- Cd10H8O4P2 in #4: ML-r2SCAN+rVV10 me* 0.33 m_e
- AsHO6SeTb in #164: ML-r²SCAN me* 1.46 m_e
- La7Nb4S28Y5 in #6: ML-r²SCAN me* 1.44 m_e
- Br5Ca2Cl2Cs3 in #139: ML-r2SCAN+rVV10 me* 0.41 m_e
- F5HfSr in #15: ML-r2SCAN+U me* 4.8 m_e
- CuH2O7P2 in #15: ML-r²SCAN me* 27.3 m_e
- AlH12N5NaTl in #4: ML-r²SCAN me* 0.78 m_e
- La2MgO6Sn in #148: ML-r²SCAN me* 1.07 m_e
- LiN2NaSn2 in #6: ML-r2SCAN+rVV10 me* 0.40 m_e
- Cs3K3CdCl8 in R-3m: ML-r2SCAN+rVV10 me* 0.59 m_e
- Ag3Br4Na in #121: ML-r2SCAN+rVV10 me* 0.29 m_e
- Cl12GdIrTl6 in #5: ML-r2SCAN+rVV10 me* 3.9 m_e